Approximate values: calculated results with some random noise added.

The approximate r²SCAN prediction for the lowest site segregation energy ΔE_seg of Na in Al at 400 K is about -0.79 eV.
Approximate HSE06 + SOC CBM of InP relative to In0.6875Al0.3125As0.25P0.75 for the junction between In0.6875Al0.3125As0.25P0.75 and indium phosphide on a (001) InP substrate: about -0.1 eV.
Entry for La migration by the interstitial mechanism in Al2O3 (C2/m, θ-phase, charge +3): approximate r²SCAN activation barrier for migration along the (2 0 -1) plane (upper bound) = about 3.12 eV.
Approximate HSE06 pairing energy (positive means attraction) for n-type limit, EF = Ec for C on Ge's site next to C on Ge's site in diamond-cubic Ge (Fd-3m): about -0.36 eV.
According to approximate HSE06 + SOC, the VBM of InAs0.125P0.875 relative to In0.8125Al0.1875As for InAs0.125P0.875/In0.8125Al0.1875As on InP(001) equals about -0.53 eV.
